Pd3Zn4Al4 in P-1
functional: ML-r2SCAN
reflectance at the dip: 59.1 %

Gd₂Ga in #194
functional: ML-r2SCAN
reflectance at the dip: 42.3 %